Calculated results with some random noise added

{"formula": "monoclinic HfO2", "case": "carbon atom occupying an oxygen lattice site next to a strontium atom occupying a hafnium lattice site (C_O–Sr_Hf)", "xc": "approximate HSE06", "remark": "the host may rearrange around C_O–Sr_Hf(+1)", "(2+/+) defect level above the top of the valence band [eV]": 3.12}